* hexagonal VTiI3 in P-6c2: ML-r2SCAN+U+rVV10 estimated fundamental gap including spin–orbit effects 1.41 eV
* C8RhIn2 in C2/m: ML-DFT-r2SCAN elastic stiffness constant C44 14.7 GPa
* rhombohedral Ga2ScAl3 in R-3m: ML-DFT-r2SCAN bulk modulus 87 GPa
* trigonal CaLaZnSi3 in P3m1: ML-DFT-r2SCAN volume 21.6 A^3/atom
* monoclinic Sr6(O2)7 in Cm, 300 K: ML-DFT-r2SCAN median relaxation time τ of the heat carriers 3.68 ps
* Nb2Ti2C3 in C2/m, (100) surface: ML-DFT-r2SCAN mean in-plane tensile surface stress 0.20 N/m
* monoclinic La4Au3Ga in P2/m: ML-DFT-r2SCAN reflectance at a wavelength of 633 nm 61.8 %
* MgZnSe2 in P-4m2: ML-DFT-r2SCAN hole mass parallel to the c-axis 1.09 m₀
* tetragonal KAuS in I4/mmm: ML-r2SCAN+rVV10 hole mass parallel to the c-axis 1.35 m₀
* hexagonal LiCuIn10Se16 in P63mc: ML-DFT-r2SCAN hole mass parallel to the c-axis 4.9 m₀
* orthorhombic B2TeO6 in Pnnm: ML-DFT-r2SCAN elastic stiffness constant C33 164 GPa
* MgP2O6 in C2/m: ML-DFT-r2SCAN average ħω_LO 84.4 meV